Surrogate-model predictions for possibly hypothetical materials (not simulated directly)

## iron manganese bismuth oxide (FeMnBiO6) (P4_2nm, tetragonal), 300 K
ML-r2SCAN+U results
isotopically pure lattice thermal conductivity: 9.4 W/(m K)

## Nb2Cd3Te4Se3 (R-3, rhombohedral)
ML-r2SCAN+rVV10 results
bulk modulus: 39.9 GPa

## Sr3Y4O9 (Cc)
ML-r²SCAN results
remark: without LO-TO splitting
highest zone-center phonon frequency: 615 cm⁻¹

## a-Hf-Zr-O-N (cation ratio Hf:Zr = 87:13, N/(N+O) = 0.39)
ML-r2SCAN with HSE06's shift results
remark: a learned potential made the glass; this method failed a lab check
predicted Tauc gap: 3.37 eV

## K2GeO3 (P-1, triclinic), Sn substituting for O, in the growth environment that most promotes this defect
ML-r2SCAN+rVV10 with HSE06 band edges results
remark: further charges may be stable
formation energy with Fermi level in mid gap: 2.86 eV

## Hf3Mg6Fe3Tc3Sb3P4 (F-43m, cubic)
ML-r²SCAN results
electronic permittivity by r2SCAN: 23.2

## amorphous Y0.7Hf0.3O1.65/1L WSe2 heterojunction
ML-r2SCAN with hybrid band edges results
remark: a learned potential made the glass; this method failed a lab check
electron barrier: 2.56 eV

## beryllium palladium aluminum oxide (BePdAlO4) (P2_1/c, monoclinic)
ML-HSE06 results
formation energy: -2.07 eV per atom